According to ML-r2SCAN+rVV10, quasi-harmonic to first order, C13H20BrNO4 in P-1 has a mean linear thermal expansion at 300 K by r2SCAN of 24.7 10⁻⁶/K.
At the ML model of the study of adsorption in HSE06 (starting from r2SCAN's structures) level, the (001) face of lanthanum niobium oxide LaNbO4 in Pnna shows an adsorption energy of S by HSE06 of 1.01 eV.